Rb3(HSeO4)(SeO4) (space group P21/m); ML-r2SCAN shifted to the HSE06 gap; refractive index at 589 nm (along c) 1.61
As2Se2O (space group R3m); ML-r2SCAN shifted to the HSE06 gap with spin–orbit coupling; refractive index at 589 nm (along c) 4.60